{"formula": "non-crystalline silicon-selenium-sulfur (20 at.% Si, 51 at.% Se and 29 at.% S)", "xc": "ML-r²SCAN+rVV10", "remark": "a learned potential made the glass", "mass per unit volume [g/cm³]": 3.07}
{"formula": "As3O7", "sg": "C2/c", "case": "neutral O vacancy, O-rich", "xc": "ML-r²SCAN+U", "formation energy E_f [eV]": 1.43}
{"formula": "Sc4Hf2TaMoCu8", "sg": "P4/mmm", "xc": "ML-r²SCAN", "electron-phonon resistivity at 300 K [μΩ cm]": 45.2}
{"formula": "non-crystalline In-Ga-Hf-O (cation ratio In:Ga:Hf = 60:35:5)", "xc": "ML-r²SCAN+rVV10", "remark": "a learned potential made the glass", "per-atom formation energy [eV per atom]": -1.97}
{"formula": "Ca3Mo2WO12", "sg": "Pccn", "xc": "ML-r²SCAN", "optical dielectric constant": 3.42}
{"formula": "LuSbO3", "sg": "P21/c", "xc": "ML-r²SCAN", "isotopically pure average lattice thermal conductivity at 300 K (r2SCAN, BTE) [W/mK]": 3.01}
{"formula": "orthorhombic Ba5Sr3 intermetallic", "sg": "Cmmm", "case": "(010) surface plane", "xc": "ML-r²SCAN", "workfunction [eV]": 2.42}
{"formula": "MgS/ZnS0.5Se0.375Te0.125 on GaAs(110)", "xc": "ML-HSE06 + SOC", "remark": "this method failed a lab check", "conduction band step from the first layer to the second layer [eV]": -0.63}
{"formula": "orthorhombic scandium aluminum nitride ScAlN2", "sg": "Pmc21", "case": "Sc diffusion via vacancies, ion charge: 3, path: the easiest", "xc": "ML-r²SCAN on a learned potential's paths", "migration energy barrier [eV]": 1.80}
{"formula": "trigonal sodium strontium oxide Na14Sr2O9", "sg": "P-3", "case": "O vacancy (V_O)", "xc": "ML-r²SCAN with HSE06 band edges", "remark": "further charges may be stable", "ε(+/0) − Ev [eV]": 3.14}
{"formula": "orthorhombic Sn2GeTeSe2", "sg": "Pnma", "case": "temperature: 300", "xc": "ML-r²SCAN+rVV10", "isotopically pure average lattice thermal conductivity at 300 K (r2SCAN, BTE) [W/mK]": 1.27}
{"formula": "La2HgO4", "sg": "C2/m", "xc": "ML-HSE", "predicted band-gap energy [eV]": 3.84}
{"formula": "ZnSe0.0625Te0.9375/In0.3125Al0.6875As on GaSb(001)", "xc": "ML-HSE06 + SOC", "remark": "this method failed a lab check", "conduction band step from the first layer to the second layer [eV]": -0.57}
{"formula": "triclinic sodium orthostannate", "sg": "P-1", "case": "O vacancy (V_O)", "xc": "ML-r²SCAN with HSE06 band edges", "remark": "further charges may be stable", "ε(+/0) − Ev [eV]": 2.14}
{"formula": "Ge(110)–Hf2Ga interface", "xc": "ML-r²SCAN with HSE06 band edges", "remark": "this method failed a lab check", "electron barrier height [eV]": 0.49}
{"formula": "monoclinic barium chromium tin sulfide BaCr2SnS5", "sg": "P21/c", "xc": "ML-r²SCAN", "modulus of rigidity (G) [GPa]": 22.0}